Neural-network predictions for real and hypothetical materials (not simulated directly):

We ran ML-r2SCAN with HSE06 band edges on a N monovacancy (V$_{N}$) in Nb$_2$YO$_5$N (P1) (remark: further charges may be stable) and found that its (+/0) CTL above the VBM is 3.3 eV.
When Nb on Hf's site in HfS2 (R-3m) is calculated with ML-HSE06 (remark: further charges may be stable), the (+/0) CTL above the VBM is 1.0 eV.
When Er at the Cd position (Er$_{Cd}$) in CdSrS$_2$ (Pnma) is calculated with ML-HSE06 (remark: further charges may be stable; 4f levels left out), the (+/0) CTL above the VBM is 2.6 eV.
We ran ML-r2SCAN with HSE06 band edges on an As monovacancy (V$_{As}$) in Zn$_2$In$_2$SiSnAs$_6$ (I$\bar{4}$2m) (remark: further charges may be stable) and found that its (+/0) CTL above the VBM is 0.6 eV.
When an O interstitial (O$_{i}$) in ferric niobate (P$\bar{1}$) is calculated with ML-HSE06 (remark: further charges may be stable), the (+/0) CTL above the VBM is 1.3 eV.
We ran ML-HSE06 on Zr on La's site in BaLa2ZnS5 (I4/mcm) (remark: further charges may be stable) and found that its (+/0) CTL above the VBM is 1.8 eV.
When F at the O position (F$_{O}$) in tungstia (P2$_1$/c) is calculated with ML-HSE06 (remark: further charges may be stable), the (+/0) CTL above the VBM is 3.0 eV.
We ran ML-r2SCAN with HSE06 band edges on F at the O position (F$_{O}$) in inverse spinel dizinc stannate (P4$_1$22) (remark: further charges may be stable) and found that its (+/0) CTL above the VBM is 3.3 eV.
When Mo at the As position (Mo$_{As}$) in SnAsO$_4$ (C2/m) is calculated with ML-r2SCAN+rVV10 with HSE06 band edges (remark: further charges may be stable), the (+/0) CTL above the VBM is 2.1 eV.
We ran ML-DD-RSH-CAM on O vacancy in PbTiTeO6 (C2/m) (remark: further charges may be stable) and found that its (+/0) CTL above the VBM is 2.4 eV.
When Al at the Mg position (Al$_{Mg}$) in calcium magnesium silicide (Pnma) is calculated with ML-HSE06 (remark: further charges may be stable), the (+/0) CTL above the VBM is 0.3 eV.
We ran ML-HSE06 on Sb on Ge's site in CdGeN2 (Pna21) (remark: further charges may be stable) and found that its (+/0) CTL above the VBM is 2.2 eV.
We ran ML-HSE06 on Br at the Te position (Br$_{Te}$) in CdBa$_2$Te$_3$ (P$\bar{3}$m1) (remark: further charges may be stable) and found that its (+/0) CTL above the VBM is 1.8 eV.
We ran ML-HSE06 on interstitial Th in Hf2ThS6 (C2/m) (remark: further charges may be stable) and found that its (+/0) CTL above the VBM is 2.2 eV.
When Ga at the O position (Ga$_{O}$) in silicon(IV) oxide (P3$_1$21) is calculated with ML-HSE06 (remark: further charges may be stable), the (+/0) CTL above the VBM is 4.1 eV.
When P at the S position (P$_{S}$) in VMn$_4$S$_5$ (I4/m) is calculated with ML-r2SCAN with HSE06 band edges (remark: further charges may be stable), the (+/0) CTL above the VBM is 0.3 eV.
We ran ML-r2SCAN with HSE06 band edges on a N interstitial (N$_{i}$) in Ga$_3$Mg$_3$N$_5$ (P$\bar{1}$) (remark: further charges may be stable) and found that its (+/0) CTL above the VBM is 1.3 eV.
When Co at the Zn position (Co$_{Zn}$) in Zn$_2$TeSe (I$\bar{4}$2d) is calculated with ML-HSE06 (remark: further charges may be stable), the (+/0) CTL above the VBM is 0.0 eV.
When Sb at the Ge position (Sb$_{Ge}$) in Be$_2$GeSiAs$_4$ (I$\bar{4}$) is calculated with ML-r2SCAN with HSE06 band edges (remark: further charges may be stable), the (+/0) CTL above the VBM is 1.2 eV.
When Zr on La's site in La2Si2O7 (P-1) is calculated with ML-HSE06 (remark: further charges may be stable), the (+/0) CTL above the VBM is 5.0 eV.
We ran ML-HSE06 on an O monovacancy (V$_{O}$) in ZrTi$_3$O$_8$ (P1) (remark: further charges may be stable) and found that its (+/0) CTL above the VBM is 3.9 eV.
We ran ML-DD-RSH-CAM on an O monovacancy (V$_{O}$) in GaPdTeO$_6$ (C2/c) (remark: further charges may be stable) and found that its (+/0) CTL above the VBM is 1.3 eV.
We ran ML-r2SCAN+rVV10 with HSE06 band edges on a Sb interstitial (Sb$_{i}$) in CaSb$_2$S$_4$ (Pnma) (remark: further charges may be stable) and found that its (+/0) CTL above the VBM is 1.2 eV.
We ran ML-HSE06 on Sc at the Mg position (Sc$_{Mg}$) in magnesium tin nitride (I$\bar{4}$2d) (remark: further charges may be stable) and found that its (+/0) CTL above the VBM is 2.1 eV.
When S vacancy in Li4TiS4 (I-42m) is calculated with ML-r2SCAN with HSE06 band edges (remark: further charges may be stable), the (+/0) CTL above the VBM is 2.4 eV.
We ran ML-HSE06 on F at the Se position (F$_{Se}$) in Cd$_4$Te$_3$Se (Pmn2$_1$) (remark: further charges may be stable) and found that its (+/0) CTL above the VBM is 1.4 eV.
We ran ML-DD-RSH-CAM on Sr at the K position (Sr$_{K}$) in NaKTe (Pnma) (remark: further charges may be stable) and found that its (+/0) CTL above the VBM is 3.7 eV.
When a Cu antisite on the Ge site (Cu$_{Ge}$) in CuGe$_2$InS$_4$ (I$\bar{4}$2m) is calculated with ML-DD-RSH-CAM (remark: further charges may be stable), the (+/0) CTL above the VBM is 0.3 eV.
When an interstitial H atom (H$_{i}$) in manganese metastannate (P2$_1$/m) is calculated with ML-DD-RSH-CAM (remark: further charges may be stable), the (+/0) CTL above the VBM is 3.4 eV.
We ran ML-HSE06 on a Li monovacancy (V$_{Li}$) in MoLi$_6$N$_4$ (P4$_2$/nmc) (remark: further charges may be stable) and found that its (+/0) CTL above the VBM is 0.3 eV.
When Si at the Ga position (Si$_{Ga}$) in GaCuSeS (I2$_1$2$_1$2$_1$) is calculated with ML-r2SCAN with HSE06 band edges (remark: further charges may be stable), the (+/0) CTL above the VBM is 1.7 eV.
We ran ML-r2SCAN on interstitial H in LiSiC2 (I41/amd) (remark: further charges may be stable) and found that its (+/0) CTL above the VBM is 1.4 eV.